Estimates for ideal, clean interfaces

According to estimated r2SCAN+rVV10, B2 VTc (100)/cubic InSb (100) (remark: this method failed a lab check: work of separation) has a W_sep of 3 J/m^2.
According to estimated r2SCAN+rVV10, P63/mmc AuSn(0001) on P63/mmc MnBi(10-10) has a W_sep of 1.55 J/m^2.